Calculated results with some random noise added

With approximate DFT-HSE06, we obtain for a vacancy of Al next to a vacancy of O in alpha-Al2O3 (space group R-3c) (remark: v_Al–v_O(+3) can rearrange into a lower defect; the host may rearrange around v_Al–v_O(+3); the host may rearrange around v_Al(+1); v_Al can rearrange into a lower defect) a complex binding energy (V(Al)^+ + V(O)^2+ → (V(Al)–V(O))^3+, positive means attraction) of 1.16 eV.